These calculated values have been blurred a little, so none is exact

crystal & space group & system & method & remark & result \\
\hline
β-silicon nitride & - & O at an interstitial site next to Si-site C & approximate HSE & C_Si–O_i(0) can rearrange into a lower defect; C_Si–O_i can rearrange into a lower defect & (0/2-) thermodynamic transition level above the valence band edge 2.58 eV \\
monoclinic hafnium oxide & P2$_{1}$/c, no. 14 & O-site S next to Hf-site Mg & approximate HSE & Mg_Hf–S_O(+4) may not be converged & association energy for (Mg$_\text{Hf}$-S$_\text{O}$)$^{••••}$ formed from Mg$_\text{Hf}^{×}$ + S$_\text{O}^{••••}$ (positive if bound) 4.81 eV \\
anatase titanium dioxide & - & Cr$_\text{i}$ diffusion, q=+3, unpaired electrons: 3 & approximate r²SCAN & - & energy barrier for three-dimensional migration 0.94 eV \\
zinc oxide & - & Zn-site Mg next to Zn-site Ag & approximate HSE & - & association energy for n-type limit, E$_{F}$ = E$_{c}$ (positive if bound) 0.16 eV \\
alpha-quartz silica & - & Si-site Mg next to Si-site C & approximate HSE & C_Si–Mg_Si can rearrange into a lower defect & (-/2-) thermodynamic transition level above the valence band edge 3.04 eV \\
InGaZnO4 & P2/m & Sn migration by the interstitial mechanism, ordered crystalline, charge +2 & approximate r²SCAN & r2SCAN's barrier changed by -0.48 eV from the smaller supercell to the larger, so it may not be converged in the cell's size; In r2SCAN a form with the displaced host atom further from the guest, or the host further rearranged, lies up to 0.3 eV below the lowest compact form & E$_{mig}$ along [0 1 0] 1.38 eV \\
theta-Al2O3 & C2/m & F on O's site next to N on O's site & approximate HSE & - & (2+/+) thermodynamic transition level above the valence band edge 0.92 eV \\
monoclinic zirconia & - & Zr-site Ti next to Zr-site Sc & approximate HSE & the host may rearrange around Sc_Zr–Ti_Zr(+1) & (+/0) thermodynamic transition level above the valence band edge 0.05 eV \\
rhombohedral LaAlO3 & R-3c & Ca on La's site next to Si on Al's site & approximate HSE & - & association energy for neutral pair from neutral constituents (positive if bound) 5.3 eV \\
rutile tin dioxide & P4$_{2}$/mnm, no. 136 & vacancy on the O sublattice next to O-site N & approximate HSE & - & association energy for (N$_\text{O}$-V$_\text{O}$)$^{•}$ formed from N$_\text{O}^{×}$ + V$_\text{O}^{•}$ (positive if bound) 1.25 eV \\
hexagonal lanthanum oxide & - & migration of the N$_\text{O}$–V$_\text{O}$ pair, q=-1 & approximate HSE & At the highest saddle the closed shell isn't the lowest electronic state & energy barrier for migration within the (0 0 1) plane 2.08 eV \\
diamond cubic Si & Fd-3m & C on Si's site next to C on Si's site & approximate HSE & - & (0/-) thermodynamic transition level above the valence band edge 0.62 eV \\
cubic boron arsenide & - & As-site C next to As-site C & approximate HSE & - & association energy for p-type limit, E$_{F}$ = E$_{v}$ (positive if bound) 0.28 eV \\
HZO & Pc, no. 7 & Hf-site W next to Hf-site Mg, ordered alloy & approximate HSE & - & (-/2-) thermodynamic transition level below the conduction band edge 1.5 eV \\
beta-gallium oxide & - & O-site Cl next to Ga-site Ca & approximate HSE & - & association energy for (Ca$_\text{Ga}$-Cl$_\text{O}$)$^{••}$ formed from Ca$_\text{Ga}^{•}$ + Cl$_\text{O}^{•}$ (positive if bound) 0.14 eV \\
aluminum nitride & - & Al-site Zr next to Al-site Y & approximate HSE & - & association energy for (Y$_\text{Al}$-Zr$_\text{Al}$)′ formed from Y$_\text{Al}^{×}$ + Zr$_\text{Al}$′ (positive if bound) 0.18 eV \\
4H-silicon carbide & - & vacancy on the Si sublattice next to Si-site Ge & approximate HSE & Ge_Si–v_Si(0) can rearrange into a lower defect; Ge_Si–v_Si can rearrange into a lower defect; v_Si can rearrange into a lower defect & association energy for (Ge$_\text{Si}$-V$_\text{Si}$)$^{×}$ formed from Ge$_\text{Si}^{×}$ + V$_\text{Si}^{×}$ (positive if bound) -0.03 eV \\
rutile germanium dioxide & P4$_{2}$/mnm, no. 136 & Ge-site Si next to O-site N & approximate HSE & N_O–Si_Ge(+4) has rearranged away from the named sites & (4+/0) thermodynamic transition level below the conduction band edge 2.8 eV \\
gallium nitride & - & N self-interstitial next to N-site As & approximate HSE & - & association energy for (As$_\text{N}$-N$_\text{i}$)$^{•}$ formed from As$_\text{N}^{×}$ + N$_\text{i}^{•}$ (positive if bound) 0.02 eV \\
diamond-cubic carbon & - & Cu$_\text{i}$ diffusion, q=0, unpaired electrons: 1 & approximate HSE & - & energy barrier for three-dimensional migration 0.12 eV \\
zinc-blende GaP & F-43m & O on P's site next to O on P's site & approximate HSE & - & association energy for n-type limit, E$_{F}$ = E$_{c}$ (positive if bound) 0.36 eV \\
zinc-blende boron nitride & - & As$_\text{i}$ diffusion, q=-1 & approximate r²SCAN & - & energy barrier for three-dimensional migration 6.6 eV \\
cubic calcium fluoride & - & H at an interstitial site next to Ca-site Y & approximate HSE & the host may rearrange around Y_Ca–H_i(-1) & association energy for (Y$_\text{Ca}$-H$_\text{i}$)′ formed from Y$_\text{Ca}^{×}$ + H$_\text{i}$′ (positive if bound) 0.23 eV \\
ordered zinc-blende InGaAs$_{2}$ & - & Cl$_\text{i}$ diffusion, q=+1 & approximate HSE & - & energy barrier for migration within the (0 0 1) plane 1.44 eV \\
gold & - & migration of the Ge$_\text{Au}$–V$_\text{Au}$ pair & approximate r²SCAN & - & energy barrier for three-dimensional migration 0.53 eV \\
α-SnO & P4/nmm & Ga on Sn's site next to K on Sn's site & approximate HSE & - & association energy for neutral pair from neutral constituents (positive if bound) 0.79 eV \\
zircon-type hafnium silicate & - & Be$_\text{i}$ diffusion, q=+2 & approximate r²SCAN & - & E$_{mig}$ along [0 0 1] 0.39 eV \\